1. Ba3Ga2(HPO3)6 (space group R-3): ML-DFT-r2SCAN Debye temperature (Θ_D) 415 K
2. Mg2Pd9Sn (space group P4/mmm): ML-DFT-r2SCAN Debye temperature (Θ_D) 272 K